{"compound": "amorphous Ge₂₆.₂Zr₇.₈Na₇O₃₄.₃N₂₄.₈", "method": "ML-r2SCAN+rVV10", "remark": "a learned potential made the glass", "modulus of elasticity in tension [GPa]": 95}
{"compound": "amorphous Si₂₄.₅Al₁₀.₄Ca₅.₂O₄₀.₁N₁₉.₈", "method": "ML-r2SCAN+rVV10", "remark": "a learned potential made the glass", "modulus of elasticity in tension [GPa]": 127}
{"compound": "amorphous Te-S-Si (42 at.% S and 15 at.% Si, balance Te)", "method": "ML-r2SCAN+rVV10", "remark": "a learned potential made the glass", "modulus of elasticity in tension [GPa]": 16}
{"compound": "amorphous aluminum hafnium germanium niobium oxide (Al₀.₃₉Hf₀.₂₂Ge₀.₂Nb₀.₁₉O₁.₉)", "method": "ML-r2SCAN+rVV10", "remark": "a learned potential made the glass", "modulus of elasticity in tension [GPa]": 114}
{"compound": "amorphous Ge94Te6 at 2.746 g/cm³", "method": "ML-r2SCAN+rVV10", "remark": "a learned potential made the glass", "modulus of elasticity in tension [GPa]": 106}
{"compound": "amorphous zirconium yttrium titanium tantalum oxide (Zr₀.₅₂Y₀.₁₇Ti₀.₁₆Ta₀.₁₅O₁.₉₉)", "method": "ML-r2SCAN+rVV10", "remark": "a learned potential made the glass", "modulus of elasticity in tension [GPa]": 127}
{"compound": "amorphous MgSe₄", "method": "ML-r2SCAN+rVV10", "remark": "a learned potential made the glass", "modulus of elasticity in tension [GPa]": 20}
{"compound": "amorphous Si₀.₄₈₅C₀.₀₈₂N₀.₄₃₃:H (3 at.% H, ρ = 2.353 g/cm³)", "method": "ML-r2SCAN+rVV10", "remark": "a learned potential made the glass", "modulus of elasticity in tension [GPa]": 165}
{"compound": "amorphous Ge-Te-Si-P (39 at.% Te, 13 at.% Si and 6 at.% P, balance Ge)", "method": "ML-r2SCAN+rVV10", "remark": "a learned potential made the glass", "modulus of elasticity in tension [GPa]": 36}
{"compound": "amorphous Te-Se-Hf (40 at.% Se and 9 at.% Hf, balance Te)", "method": "ML-r2SCAN+rVV10", "remark": "a learned potential made the glass", "modulus of elasticity in tension [GPa]": 20}
{"compound": "amorphous silicon phosphorus tantalum aluminum oxide (Si₀.₄₄P₀.₂₉Ta₀.₁₃Al₀.₁₄O₂.₁₄)", "method": "ML-r2SCAN+rVV10", "remark": "a learned potential made the glass", "modulus of elasticity in tension [GPa]": 63}
{"compound": "amorphous Si72N28 at 2.618 g/cm³", "method": "ML-r2SCAN+rVV10", "remark": "a learned potential made the glass", "modulus of elasticity in tension [GPa]": 157}
{"compound": "amorphous Se-Hf-Sb (26 at.% Hf and 6 at.% Sb, balance Se)", "method": "ML-r2SCAN+rVV10", "remark": "a learned potential made the glass", "modulus of elasticity in tension [GPa]": 36}
{"compound": "amorphous Si30In30Te40", "method": "ML-r2SCAN+rVV10", "remark": "a learned potential made the glass", "modulus of elasticity in tension [GPa]": 34}
{"compound": "amorphous Si69P21B10 oxide", "method": "ML-r2SCAN+rVV10", "remark": "a learned potential made the glass", "modulus of elasticity in tension [GPa]": 57}
{"compound": "amorphous S-In-Sb (35 at.% In and 17 at.% Sb, balance S)", "method": "ML-r2SCAN+rVV10", "remark": "a learned potential made the glass", "modulus of elasticity in tension [GPa]": 38}